Output of a DFT surrogate for materials that may not exist (not first-principles results)

Compound	Symmetry	System	Theory	Remark	Ionization potential [eV]
(101) K<sub>6</sub>CaGeSb<sub>4</sub> surface	P2<sub>1</sub>/m	-	ML-r2SCAN	-	2.6
(01-11) LiGeSbF<sub>6</sub> surface	P3	-	ML-r²SCAN+rVV10	-	6.9
(100) Zr<sub>2</sub>MoO<sub>7</sub> surface	C2	-	ML-r2SCAN	-	7.6
(001) ordered N<sub>2</sub>Te<sub>0.5</sub>Se<sub>2.5</sub> surface	P2/m	-	ML-r²SCAN+rVV10	-	5.5
(211) B<sub>6</sub>N<sub>6</sub>H<sub>10</sub> surface	P4<sub>1</sub>2<sub>1</sub>2	-	ML-r2SCAN	-	5.9
(120) ZnAlSbSe surface	Pmn2<sub>1</sub>	-	ML-r2SCAN	-	5.3
(10-10) CsK<sub>3</sub>ZnSb<sub>2</sub> surface	P6<sub>3</sub>/mmc	-	ML-r²SCAN+rVV10	-	2.4
Cs2CdHfTe4	Fddd	(011) surface	ML-r²SCAN+rVV10	-	4.5
(10-2) NaSr<sub>4</sub>Ru<sub>3</sub>O<sub>12</sub> surface	P2<sub>1</sub>/c	-	ML-r2SCAN	-	3.7
(103) SrGdMnRhO<sub>6</sub> surface	P2<sub>1</sub>	-	ML-r2SCAN	-	5.1
(122) La<sub>3</sub>ThO<sub>5</sub>N surface	P2<sub>1</sub>/m	-	ML-r2SCAN	-	3.8
(0001) CsLaO<sub>2</sub> surface	P6<sub>3</sub>/mmc	-	ML-r²SCAN+rVV10	-	1.9
(121) orthorhombic perovskite NdGaO<sub>3</sub> surface	-	-	ML-r²SCAN+rVV10	4f levels left out	6.6
(22-1) BaGaTiN<sub>3</sub> surface	Cc	-	ML-r2SCAN	-	3.7
(001) Ce<sub>2</sub>HfGeAt<sub>7</sub>F<sub>7</sub> surface	P2/m	-	ML-r²SCAN+rVV10	-	5.8
(001) Cl<sub>3</sub>Br surface	P-1	-	ML-r²SCAN+rVV10	-	6.7
(11-20) Ba<sub>2</sub>Ag<sub>2</sub>Se<sub>3</sub> surface	P3<sub>1</sub>	-	ML-r²SCAN+rVV10	-	4.4
(001) SnS<sub>2</sub> surface	P4<sub>2</sub>/nmc	-	ML-r²SCAN+rVV10	-	6.4
(110) Ca<sub>4</sub>Te<sub>4</sub>Pb<sub>3</sub> surface	P4/mmm	-	ML-r²SCAN+rVV10	-	3.9
(310) La<sub>2</sub>PdO<sub>5</sub> surface	Cmc2<sub>1</sub>	-	ML-r2SCAN	-	5.0
(001) Sr<sub>2</sub>Sn surface	Pnma	-	ML-r²SCAN+rVV10	-	2.6
(11-20) CaY<sub>4</sub>NbIr<sub>2</sub>AlH<sub>24</sub> surface	R3m	-	ML-r2SCAN	-	3.9
(111) Zn<sub>3</sub>BeSe<sub>4</sub> surface	P-43m	-	ML-r2SCAN	-	5.8
(1-22) Y<sub>6</sub>Mg<sub>3</sub>O<sub>2</sub>N<sub>2</sub>Se<sub>6</sub>F<sub>2</sub> surface	P-1	-	ML-r²SCAN+rVV10	-	5.1